Estimates from a network trained on simulations for known or invented materials (not simulated directly):

We ran an ML model of the study of adsorption in HSE06 (starting from r2SCAN's structures) on the (11-2) surface of Y5SnS5 (C2/m) and found that its hybrid-DFT (HSE06) adsorption energy for *H is 0.26 eV.
We ran ML-r2SCAN+rVV10 on Ga33Te35S32 glass (remark: a learned potential made the glass) and found that its modulus of elasticity in tension is 30.1 GPa.
When triclinic MgV13O18 (P1, triclinic) is calculated with ML-r2SCAN+U and HSE06, the static εr is 14.4.
We ran an ML model of the study of adsorption in HSE06+D4 (starting from r2SCAN's structures) on the (1 0 1) face of orthorhombic nickel disilicide (NiSi2) (Pnnm, orthorhombic) and found that its HSE06+D4 adsorption energy of hydrogen is -0.34 eV.